Approximate values from a learned model.

Crystal, Theory, Result
"Pnma SrHfO3 (001)/P2_1/c La2SiO5 (010) heterojunction, lattice match 2", ML-r2SCAN+rVV10 with HSE06 band edges, conduction band step from La2SiO5 to SrHfO3 -0.43 eV
P4_2/mnm MgF2 (101)/P2_1/m Zn3Mo2O9 (001) heterojunction, ML-r2SCAN+rVV10 with HSE06 band edges, conduction band step from Zn3Mo2O9 to MgF2 2.59 eV
R-3m Bi2Te3 (0001)/P6_3/mmc MoTe2 (0001) heterojunction, ML-r2SCAN+rVV10 with HSE06 band edges, conduction band step from MoTe2 to Bi2Te3 -1.11 eV
F-43m NbFeSb (110)/I4_1/a SrMoO4 (001) heterojunction, ML-r2SCAN+rVV10 with HSE06 band edges, conduction band step from SrMoO4 to NbFeSb 0.05 eV